stack of two Sb$_2$PS$_5$(SH) monolayers by ML-r2SCAN+rVV10 (remark: this method failed a lab check) -> interfacial work of separation 0.275 J/m2
HfAs$_2$O$_7$ (P2$_1$2$_1$2$_1$), Br interstitial defect (Br$_{i}$) by an ML model of the study of a defect (r2SCAN, against HSE06's band edges) (remark: further charges may be stable) -> defect formation energy at mid-gap under the most favorable growth conditions 2.51 eV
P63/m PrBr3(10-11) on Pm-3m SrSiO3(100) by ML-r2SCAN+rVV10 with HSE06 band edges (remark: 4f levels left out) -> valence-band offset (film minus the substrate) 0.40 eV
Y$_2$O$_3$(110) (bixbyite structure)/Al(111) interface by ML-r2SCAN+rVV10 with HSE06 band edges -> Schottky barrier Φ$_n$ 1.51 eV